A fitted model's guesses for real and hypothetical materials (not simulated directly)

At the ML-r2SCAN level, SrRhGeSi2 in I4mm shows a formation energy per atom including spin-orbit coupling of -0.6 eV per atom.
According to ML-r²SCAN+rVV10, Ba4BiSbBr2 in P2/m has a formation energy per atom including spin-orbit coupling of -1.8 eV per atom.